Output of a DFT surrogate for possibly hypothetical materials:

Formula  Space group  Theory  Result
Y6MgSn2S14 (yttrium magnesium tin sulfide)  P3  ML-r2SCAN, averaged at 300 K, over all directions  avg. mh* 2.0 m0
H16C16N5O  R-3  ML-r2SCAN+rVV10  mh* 11 m0